Machine-learning estimates, not calculations

| formula | functional | work of separation [J/m2] |
|---|---|---|
| cubic GaAs (110)/half-Heusler YPtSb (110) junction | ML-estimated r²SCAN+rVV10 | 1.17 |
| orthorhombic ZrTe5 (010)/cubic MgAu (111) junction | ML-estimated r²SCAN+rVV10 | 0.84 |
| tetragonal MoSi2 (101)/tetragonal NbPd3 (101) junction | ML-estimated r²SCAN+rVV10 | 4.36 |
| tetragonal Ta2Si (112)/α-V2C (010) junction | ML-estimated r²SCAN+rVV10 | 5.55 |